crystal; space group; theory; ΔEf [eV per atom]
Y4AuGeO; Cmcm, No. 63; ML-r²SCAN; -1.46
Ca2Ni6SiB; R-3m, No. 166; ML-r²SCAN; -0.35
LiK2F6; C2/c, No. 15; ML-r²SCAN; -2.21
LiAuAl2; F-43m, No. 216; ML-r²SCAN; -0.39
LiAlSiTe4; Pm; ML-r²SCAN; -0.49
Cu2AuSiS4; I-42m, No. 121; ML-r²SCAN; -0.38
CsKLiGaO3; Cc, No. 9; ML-PBE0; -1.74
BTe2As2H10RuC10; P21/m, No. 11; ML-r2SCAN+rVV10; 0.01
InBi2O3N; Pnma, No. 62; ML-r²SCAN; -0.93
WRe2OsC2; P3m1, No. 156; ML-r²SCAN; -0.02
ScCuSnTe; P4/nmm, No. 129; ML-PBEsol; -0.54
Y2SeS2; P-3m1, No. 164; ML-r²SCAN; -2.32